{"compound": "orthorhombic Rh2O3 (001) covered by hexagonal Ru (10-10)", "method": "ML-r²SCAN+rVV10 with HSE06 band edges", "remark": "this method failed a lab check", "electron barrier [eV]": 1.1}